Machine-learning estimates, not calculations

{"formula": "quartz-type GeO2", "case": "Al on Ge's site next to Si on O's site", "xc": "ML-HSE06", "binding energy of the pair in charge state 0 [eV]": 1.53}
{"formula": "β-Si3N4", "case": "nearest-neighbour pair of Ta on the Si sublattice and K substituting for Si", "xc": "ML-predicted HSE06", "E_B (neutral) [eV]": 3.98}
{"formula": "C-type Sc2O3", "case": "substitutional S on the O site with the Mn-on-Sc substitution as its nearest neighbour", "xc": "estimated HSE06", "binding energy (positive if they attract) (Mn_Sc(-1) + S_O(0) → Mn_Sc–S_O(-1)) [eV]": 0.78}
{"formula": "GaAs", "case": "vacancy-mediated Mn_Ga (V_Ga partner) carrying total charge +1, zinc-blende", "xc": "estimated HSE06", "migration barrier [eV]": 2.18}
{"formula": "tetragonal SrTiO3", "case": "substitutional sulfur on the oxygen sublattice paired with a nitrogen atom at an interstitial site", "xc": "surrogate HSE06", "remark": "shallow levels aren't counted", "thermodynamic +4/+3 level above the valence band [eV]": 1.22}
{"formula": "monoclinic HfO2", "case": "W on Hf's site next to interstitial Be", "xc": "estimated HSE06", "remark": "shallow levels aren't counted", "location of ε(+3/+2) above the valence band edge [eV]": 2.95}
{"formula": "diamond cubic Si", "sg": "Fd-3m", "case": "nearest-neighbour pair of the P_Si substitutional defect and interstitial Mn", "xc": "surrogate HSE06", "remark": "shallow levels aren't counted", "+1/0 ionization level above the VBM [eV]": 0.87}
{"formula": "wurtzite BeO", "case": "one Li atom in place of a host Be atom next to substitutional Ca on the Be site", "xc": "estimated HSE06", "binding energy (attraction positive) for Ca_Be(0) + Li_Be(-1) → Ca_Be–Li_Be(-1) [eV]": -0.01}
{"formula": "Hf0.5Zr0.5O2 in hafnia's polar orthorhombic form, with Hf and Zr in alternate (001) planes", "case": "Ga_Zr substitutional defect as a nearest neighbour of a single Ta atom replacing Hf", "xc": "ML-HSE06", "remark": "shallow levels aren't counted", "ε(0/-1) − E_V [eV]": 4.88}
{"formula": "rutile TiO2", "case": "Hf substituting for Ti in the first coordination shell of Si on the Ti sublattice", "xc": "estimated HSE06", "binding energy (positive if they attract) (between neutral defects) [eV]": -0.03}
{"formula": "monoclinic ZrO2", "sg": "P21/c", "case": "single C atom replacing O paired with one Sn atom in place of a host Zr atom at nearest-neighbour distance", "xc": "ML-HSE06", "binding energy (positive if they attract) (Fermi level at the host's own trapped hole's level) [eV]": -0.08}
{"formula": "fluorite CaF2", "case": "Sn on interstitial sites with charge 0", "xc": "ML-r2SCAN", "long-range migration barrier [eV]": 0.87}